Estimates, from a fitted model

compound | ML-estimated fundamental band gap [eV]
GeNa2S4Zn: 3.22
InVSe4 [P-42c]: 1.03
Ag2Cd0.97Cu0.03I4: 2.94
CsGdZnTe2.91S0.09: 2.10
SbMoO5: 2.74
Ca0.8Sr0.2Au2F8: 3.44
BaCd2H16Cl6O8 [P-1, no. 2]: 5.36
MgAg2GeSe4: 1.85
Ca1.8Sr0.2ScSbO6: 3.86
BaDy6AlInS13: 2.59
RuSi0.72Ge0.28: 0.23
TaScO4: 5.13
Li0.71Ag0.29AlSe2: 3.30
In0.53Ga0.37Al0.1Sb0.3As0.7: 0.66
Sb2Se2.8S0.2: 1.16
Fe0.1598Ni0.0102ZrS2: 0.73
Ag2Hg3S4: 1.78
Ti0.1Cr1.9CuH4O9: 2.01
Zn0.36Ga0.64P0.7O0.3: 2.01
K0.16Na0.84NbO3 [R3c]: 3.47
Ba16V5N19: 1.64
MnTa2F12 [I-42d, no. 122]: 4.87
CsTi1.09W0.91O6: 3.17
Al7Ga4Sb11: 1.34
Sn0.99Nb0.01O2: 3.86
Rb6MgO4 [P63mc, no. 186]: 2.78
KLaZnS3: 3.39
PbMo0.63W0.37O4: 3.49
Sr3Ge1.8Si0.2O7: 5.06
Ba0.75Sr2.25CuIrO6: 0.70
Cs0.1K0.9Cl: 8.25
KCu2I2Br2Cl: 2.10